ML estimates for known or invented materials (not first-principles results).

When amorphous Al₀.₅₈Te₀.₃₇Ga₀.₀₅ is calculated with ML-r²SCAN with HSE06's shift (remark: a learned potential made the glass; this method failed a lab check), the estimated Tauc gap is 1.45 eV.